| Formula | Method | Remark | φ_Bn [eV] |
|---|---|---|---|
| hexagonal Ti3AlC2(0001) on a monoclinic YTaO4(001) substrate | ML-r2SCAN+rVV10 with HSE06 band edges | this method failed a lab check | 1.04 |
| cubic Ag(110) on a trigonal Mg4Ta2O9(0001) substrate | ML-r2SCAN+rVV10 with HSE06 band edges | this method failed a lab check | 2.50 |
| hexagonal Cr2AlC(0001) on a monoclinic Cu2SiS3(010) substrate | ML-r2SCAN+rVV10 with HSE06 band edges | this method failed a lab check | 1.20 |
| orthorhombic PdSi(101) on a tetragonal LuPO4(100) substrate | ML-r2SCAN+rVV10 with HSE06 band edges | this method failed a lab check | 3.71 |
| hexagonal Mn5Ge3(10-10) on an orthorhombic ZnCl2(100) substrate | ML-r2SCAN+rVV10 with HSE06 band edges | this method failed a lab check | 2.04 |
| cubic NiAl(110) on a cubic Na2Te(111) substrate | ML-r2SCAN+rVV10 with HSE06 band edges | this method failed a lab check | 1.45 |
| cubic Ag(111) on a tetragonal SrHCl(001) substrate | ML-r2SCAN+rVV10 with HSE06 band edges | this method failed a lab check | 2.00 |
| cubic ScRh3(111) on a tetragonal AgInTe2(001) substrate | ML-r2SCAN+rVV10 with HSE06 band edges | this method failed a lab check | 0.36 |
| P-3m1 Ta2C(01-11) on Fm-3m SnF3(100) | ML-r2SCAN+rVV10 with HSE06 band edges | this method failed a lab check | 1.13 |
| cubic YB12(110) on an orthorhombic Ag2BaSnSe4(001) substrate | ML-r2SCAN+rVV10 with HSE06 band edges | this method failed a lab check | 0.91 |
| cubic Pd(100) on a trigonal Te(10-10) substrate, fit 2 | ML-r2SCAN+rVV10 with HSE06 band edges | this method failed a lab check | 0.32 |
| P-3m1 PtSe2(0001) on Immm Li2PdO2(001), fit 2 | ML-r2SCAN+rVV10 with HSE06 band edges | this method failed a lab check | 2.07 |
| cubic YIr2(111) on a La4Zr3O12(0001) (R-3) substrate | ML-r2SCAN+rVV10 with HSE06 band edges | this method failed a lab check | 1.18 |
| Fm-3m Pt(111) on C2/m Zn2V2O7(110), fit 2 | ML-r2SCAN+rVV10 with HSE06 band edges | this method failed a lab check | 0.69 |
| cubic TiW(100) [bcc (100)] on an orthorhombic AgCd2GaS4(100) substrate | ML-r2SCAN+rVV10 with HSE06 band edges | this method failed a lab check | 0.30 |
| hexagonal TaS2(0001) on a cubic CaS(100) substrate | ML-r2SCAN+rVV10 with HSE06 band edges | this method failed a lab check | 3.11 |